Estimates for ideal, clean interfaces

{"compound": "Ta5B6(010) [Cmmm] on a PrCd(110) [Pm-3m] substrate", "method": "estimated r2SCAN+rVV10", "work of separation [J/m²]": 3.22}
{"compound": "I4/mcm Mo5Si3(101) on P-6m2 LiPd(0001)", "method": "estimated r2SCAN+rVV10", "work of separation [J/m²]": 3.51}
{"compound": "Pbam Ti9Se2(100) on P6222 NbGe2(10-10)", "method": "estimated r2SCAN+rVV10", "work of separation [J/m²]": 3.86}
{"compound": "Pm-3m Ti3AlN(111) on Fm-3m ThP(100)", "method": "estimated r2SCAN+rVV10", "work of separation [J/m²]": 2.45}
{"compound": "TiAl(101) on TiAl-terminated Ti3AlC(001)", "method": "estimated r2SCAN+rVV10", "remark": "this method has passed no lab check, and failed one on pairs that react", "work of separation [J/m²]": 3.11}
{"compound": "Zr3Te(100) [I-4] on an InP(100) [F-43m] substrate", "method": "estimated r2SCAN+rVV10", "remark": "this method failed a lab check: work of separation", "work of separation [J/m²]": 3.15}
{"compound": "CuAu3(100) [Pm-3m] on a Sr2NI(0001) [R-3m] substrate", "method": "estimated r2SCAN+rVV10", "remark": "this method failed a lab check: work of separation", "work of separation [J/m²]": 0.8}
{"compound": "Cmcm Pd3Te2(010) on Cm InGa3N4(010) [wurtzite (11-20)]", "method": "estimated r2SCAN+rVV10", "remark": "this method failed a lab check: work of separation", "work of separation [J/m²]": 1.51}
{"compound": "Co2MnAl(111) [Fm-3m] on a Co2MnGe(111) [Fm-3m] substrate", "method": "estimated r2SCAN+rVV10", "work of separation [J/m²]": 6}
{"compound": "Pm-3m LaPb3(111) on P63/mmc MoSe2(0001)", "method": "estimated r2SCAN+rVV10", "remark": "this method failed a lab check: work of separation", "work of separation [J/m²]": 0.44}
{"compound": "Cu(111) on Zr-terminated SrZrO3(101)", "method": "estimated r2SCAN+rVV10", "remark": "this method failed a lab check: a work of adhesion's change between two substrates", "work of separation [J/m²]": 1.21}
{"compound": "SnF4(001) [I4/mmm] on a RbMnF3(100) [Pm-3m] substrate", "method": "estimated r2SCAN+rVV10", "work of separation [J/m²]": 0.38}
{"compound": "ZrRu(100) [Pm-3m] on a Ca2SnO4(010) [Pbam] substrate", "method": "estimated r2SCAN+rVV10", "remark": "this method failed a lab check: work of separation", "work of separation [J/m²]": 4.14}
{"compound": "NbAs(001) [I4_1md] on a V2C(110) [Pbcn] substrate", "method": "estimated r2SCAN+rVV10", "work of separation [J/m²]": 4.72}
{"compound": "IrGe(001) [Pnma] on a Ho(0001) [P6_3/mmc] substrate", "method": "estimated r2SCAN+rVV10", "work of separation [J/m²]": 3.95}
{"compound": "P63/mmc Ti(10-11) on Fm-3m LaMg3(110)", "method": "estimated r2SCAN+rVV10", "work of separation [J/m²]": 2.65}
{"compound": "Nb3Te(111) [Pm-3n] on a LaVO4(001) [P2_1/c] substrate", "method": "estimated r2SCAN+rVV10", "remark": "this method failed a lab check: work of separation", "work of separation [J/m²]": 1.91}
{"compound": "Zr2Ni(211) [I4/mcm] on a TiRe(110) [Pm-3m] substrate", "method": "estimated r2SCAN+rVV10", "work of separation [J/m²]": 4.69}
{"compound": "NbN(10-12) [P-6m2] on a Sr2TiO4(001) [I4/mmm] substrate", "method": "estimated r2SCAN+rVV10", "remark": "this method failed a lab check: work of separation", "work of separation [J/m²]": 1.85}
{"compound": "P63/mmc Zr2InN(0001) on Pnma SrNbO3(010)", "method": "estimated r2SCAN+rVV10", "work of separation [J/m²]": 2.8}
{"compound": "MgV2O6(001) [C2/m] on a SnTe(100) [Fm-3m] substrate", "method": "estimated r2SCAN+rVV10", "work of separation [J/m²]": 0.45}
{"compound": "MnBi(10-10) [P6_3/mmc] on a TiN(100) [Fm-3m] substrate", "method": "estimated r2SCAN+rVV10", "work of separation [J/m²]": 0.75}
{"compound": "Cs2PtCl6(110) [Fm-3m] on a La2SiO5(100) [P2_1/c] substrate", "method": "estimated r2SCAN+rVV10", "work of separation [J/m²]": 0.39}
{"compound": "ZrSi2(021) [Cmcm] on a C(110) [Fd-3m] substrate", "method": "estimated r2SCAN+rVV10", "remark": "this method failed a lab check: work of separation", "work of separation [J/m²]": 3.85}